ML-r²SCAN+rVV10 with HSE06 band edges predicts that the Pt(111)/InGaSb2(100) [zincblende (110)] interface (remark: this method failed a lab check) has an electron barrier height of -0.1 eV. ML-r²SCAN+U predicts that Tl2PuO2Cl4 (R3) (at 300 K) has an isotopically pure lattice thermal conductivity of 0.5 W/mK. ML-HSEsol predicts that Ca5Na2GaBr16 (calcium sodium gallium bromide) (Cm, monoclinic) has a formation enthalpy of -1.8 eV/atom. ML-HSE06 gives Ga on Ge's site in BaGeTeO6 (P312) (remark: further charges may be stable) a (0/1-) CTL above the VBM of 1.1 eV. ML-r²SCAN+rVV10 gives monolayer WSSe (S side down) on VTe2 an ideal work of separation (unrelaxed) of 0.3 J m-2. ML-r2SCAN predicts that SnZnNaPS (R3m, rhombohedral) has an ion-clamped dielectric constant (r²SCAN) of 8. ML-r2SCAN gives amorphous tantalum silicon aluminum oxynitride (Si/(Ta+Si+Al) = 0.36, Al/(Ta+Si+Al) = 0.16, N/(N+O) = 0.4) (remark: a learned potential made the glass) an estimated band gap (tail states included) of 2.5 eV. ML-DD-r²SCANH with spin-orbit coupling predicts that CdZn3Al2Po3Te4 (P-1, triclinic) has an estimated E_gap of 1.6 eV. an ML model of the study of a defect (r²SCAN, against HSE06's band edges) predicts that interstitial hydrogen in kesterite SnBeCu2Se4 (remark: further charges may be stable) has a ΔH_f of the defect at E_F = E_VBM + E_g/2 in its most favorable growth limit of 1.7 eV. ML-r2SCAN gives a (001) slab of TlInSe2 (thallium indium selenide) (I4/mcm, tetragonal) an ionization potential (IP) of 5.1 eV. ML-r2SCAN predicts that a neutral In vacancy in RuIn2Sn (P42/mnm) (In-rich) has a ΔE_f of 1.6 eV. ML-r²SCAN with HSE06's shift gives amorphous Hf45Nb33Si22 oxide (remark: a learned potential made the glass; this method failed a lab check) an estimated Tauc gap of 4.5 eV. ML-r²SCAN+rVV10 with HSE06 band edges predicts that nitrogen at the sulfur position in TaK3Te3S (R3m, rhombohedral) (remark: further charges may be stable) has a (0/1-) CTL above the VBM of 0.7 eV. ML-r2SCAN predicts that crystalline V3MoN4 on amorphous ZrO2 (remark: a learned potential made the glass) has a work of separation W_sep without relaxation of 2.0 J m-2. ML-r2SCAN gives SiAs4S8 (F-43m, cubic) a static ε_r of 32. ML-r2SCAN gives a (10-10) slab of Sn6Bi6Pt2O25 (tin bismuth platinum oxide) (P6_3/m, hexagonal) (from the bulk band edges) an ionization potential (IP) of 6.0 eV. ML-r2SCAN gives SrGe5O11(100) surface (Pnma, orthorhombic) (from the bulk band edges) an ionization potential (IP) of 7.8 eV. ML-r²SCAN+U gives ZrGeMoO6 (P4_2nm, tetragonal) an estimated E_gap of 1.5 eV. ML-HSE06 with spin–orbit coupling predicts that CdS/AlSb on InAs(110) (remark: this method failed a lab check) has a conduction-band edge of AlSb above that of CdS of 1.2 eV. ML-r2SCAN gives FrBa3Fe3Cu12Mo18Se32 (P-1) an ion-clamped dielectric constant (r²SCAN) of 13. ML-r²SCAN+rVV10 with HSE06 band edges gives the Cu(110)/Si2N2O(100) interface (remark: this method failed a lab check) an electron barrier height of 4.0 eV. ML-r2SCAN predicts that KLuMg6S8 (potassium lutetium magnesium sulfide) (R-3m, rhombohedral) (remark: without LO-TO splitting) has a top zone-centre optical mode of 404 cm^-1. ML-r²SCAN with HSE06 band edges gives F on O's site in Ba3Nb2O2(PO4)4 (P-1) (in the growth that favours it most) (remark: further charges may be stable) a ΔH_f (E_F = E_VBM + E_g/2) of -0.5 eV. ML-r2SCAN gives WTiZnSr3O9 (P6_3mc, hexagonal) (remark: without LO-TO splitting) a top zone-centre optical mode of 870 cm^-1. ML-r2SCAN predicts that CsPu2F7 (cesium plutonium fluoride) (Cmmm, orthorhombic) has an isotope-pure κ_ph at room temperature, averaged over directions (BTE, r2SCAN) of 1.4 W/mK. ML-r²SCAN+rVV10 gives a-W0.61Si0.24Sn0.15O2.61 (remark: a learned potential made the glass) a formation energy E_f of -2.3 eV/atom. ML-r²SCAN+rVV10 predicts that C14H11N3O4 (P2_1, monoclinic) has a hole eff. mass of 9 m₀. ML-r²SCAN+U predicts that double perovskite TiMnLa2O6 (at T = 300 K) has an isotopically pure lattice thermal conductivity of 3 W/mK. ML-r2SCAN predicts that CaY2Si3O10 (P21/m) has an electron effective mass m* of 0.5 m₀. an ML model of a dielectric-dependent hybrid with spin–orbit coupling predicts that the LaAlO3/KNbO3 heterojunction (substrate: PrScO3(001)) (remark: this method failed a lab check) has a valence-band edge of LaAlO3 above that of KNbO3 of -0.1 eV. an ML model of the study of a defect (r²SCAN, against HSE06's band edges) gives nitrogen at the selenium position in Zn2La2O2Te2Se (I-4m2, tetragonal) (remark: further charges may be stable) a ΔH_f of the defect at E_F = E_VBM + E_g/2 in its most favorable growth limit of 2.1 eV. ML-r²SCAN+rVV10 predicts that Sb2Te3 monolayer/As(0001) has an ideal work of separation (unrelaxed) of 0.3 J m-2.